Within ML-r²SCAN+U, CuSc2O4 [I-4] is found to have a heat of formation of -2.92 eV per atom.